Estimates for ideal, clean interfaces

Crystal; Functional; Remark; Work of separation [J/m²]
I-42d CuAlTe2(110) on Fm-3m SrF2(110); ML-r2SCAN+rVV10; -; 0.75
Fm-3m Co2MnSi(110) on Fm-3m PtSn2(110); ML-r2SCAN+rVV10; -; 2.46
trigonal TiS2(0001) covered by tetragonal Mo2N(001); ML-r2SCAN+rVV10; this method failed a lab check: work of separation; 1.93
orthorhombic CsS(101) covered by orthorhombic Na2PtO2(011); ML-r2SCAN+rVV10; -; 0.58
Pnma Cr3C2(001) on Fm-3m AgCl(100); ML-r2SCAN+rVV10; this method failed a lab check: work of separation; 1.64
cubic LaNi2(100) covered by tetragonal TaP(103); ML-r2SCAN+rVV10; -; 3.03
rock salt-structured TiC(110)–Y(0001) interface; ML-r2SCAN+rVV10; this method has passed no lab check, and failed one on pairs that react; 4.27
hexagonal V2AlC(0001) covered by cubic Pd(111); ML-r2SCAN+rVV10; -; 5.44
P6/mmm ZrB2(10-11) on P63/mcm Nb5N6(0001); ML-r2SCAN+rVV10; -; 2.73
P4/nmm BiOF(001) on Fm-3m Mg2Si(111); ML-r2SCAN+rVV10; -; 1.09
tetragonal Fe2B(211) covered by rhombohedral Bi(01-12); ML-r2SCAN+rVV10; -; 2.06
I41/amd Mo2N(001) on R-3c NaNO3(11-20); ML-r2SCAN+rVV10; this method failed a lab check: work of separation; 1.18
cubic perovskite-structured SrMoO3(110)–Rh(111) interface; ML-r2SCAN+rVV10; this method has passed no lab check, and failed one on pairs that react; 2.23
orthorhombic RuP2(001) covered by cubic Mo(110); ML-r2SCAN+rVV10; this method failed a lab check: work of separation; 3.99
trigonal Ta2C(0001) covered by cubic LuIr2(111); ML-r2SCAN+rVV10; -; 5.93
cubic Bi2Ir2O7(100) covered by cubic V3Sn(100); ML-r2SCAN+rVV10; -; 4.67
hexagonal Be(10-10) covered by rhombohedral LiPb(01-12); ML-r2SCAN+rVV10; -; 1.64
I4/mmm TiGa3(112) on Fm-3m InTe(111); ML-r2SCAN+rVV10; -; 1.16
cubic TiRu(111) covered by hexagonal SrPd5(10-10); ML-r2SCAN+rVV10; -; 4.52
P63/mmc MgMoN2(10-12) on F-43m GaAs(100); ML-r2SCAN+rVV10; -; 1.61
cubic Ca2Nb2O7(110) covered by cubic ZrB12(110); ML-r2SCAN+rVV10; this method failed a lab check: work of separation; 1.46
tetragonal IrO2(110) covered by tetragonal SrGa4(112); ML-r2SCAN+rVV10; -; 2.97
tetragonal Sr4As2O(001) covered by trigonal GeO2(10-11); ML-r2SCAN+rVV10; -; 1.73
hexagonal ZnS(0001)A covered by cubic CoSi2(111); ML-r2SCAN+rVV10; this method failed a lab check: work of separation; 1.32